{"compound": "CeCu₂PuO₂S₂", "space_group": "P4mm, tetragonal", "method": "ML-r2SCAN meta-GGA", "electron mass m* in the basal (ab) plane [m_e]": 2.88}
{"compound": "V₃N₂Se₂", "space_group": "C2/m, monoclinic", "method": "ML-r2SCAN meta-GGA", "stiffness coefficient c66 [GPa]": 72.4}
{"compound": "FeGe₄P₄", "space_group": "P1, triclinic", "method": "ML-r2SCAN shifted to the HSE06 gap", "predicted absorption onset energy minus bandgap [eV]": 0.282}
{"compound": "Sr₂MgZn₃", "space_group": "P2/m, monoclinic", "method": "ML-r2SCAN meta-GGA", "bulk modulus [GPa]": 31}
{"compound": "K4IrO4", "space_group": "P3", "method": "ML-r2SCAN meta-GGA", "spin-orbit-corrected cohesive energy E_coh [eV atom⁻¹]": 3.73}
{"compound": "Sr2TiO(PO4)2", "space_group": "Cc", "method": "ML-r2SCAN shifted to the HSE06 gap", "photon energy at which the direct absorption coefficient reaches 1 μm⁻¹ [eV]": 4.62}
{"compound": "Al₂SeSO₈F₂", "space_group": "P2₁/m, monoclinic", "method": "ML-r2SCAN meta-GGA", "bulk modulus [GPa]": 70}
{"compound": "Mg2Cu on β-Ga2O3(001)", "method": "ML-r2SCAN with HSE06 band edges", "remark": "this method failed a lab check", "Schottky barrier to the valence band [eV]": 4.32}